crystal & symmetry & case & functional & surface energy [J/m2] \\
\hline
MnSnSeO$_4$ & C2/m & (1 0 0)-oriented surface & ML-r2SCAN+rVV10 & 0.43 \\
Ca$_2$Cu$_2$Ga & Immm & (0 0 1)-oriented surface & ML-r²SCAN & 0.73 \\
V5Cr6 & Cmmm & (151) surface & ML-r²SCAN & 2.60 \\
TaMn$_3$Pd$_{12}$ & I4/mmm & (1 0 0)-oriented surface & ML-r²SCAN & 1.80 \\
CuAlS$_2$ & P3m1 & (01$\bar{1}$1)-oriented surface & ML-r2SCAN+rVV10 & 0.60 \\
KY$_2$CuSe$_4$ & Cmcm & (1 7 0)-oriented surface & ML-r²SCAN & 0.50 \\
AgCuZrS$_3$ & Cmcm & (0 1 0)-oriented surface & ML-r²SCAN & 0.36 \\
(112) PrLi$_{2}$K$_{5}$F$_{10}$ surface & No. 62 & - & ML-r²SCAN & 0.44 \\